formula, space group, functional, resistivity times mean free path along worst axis [×10⁻¹⁶ Ω m²]
Ac3Zr4Al5Zn8Ga10, P4/mmm, ML-r2SCAN, 68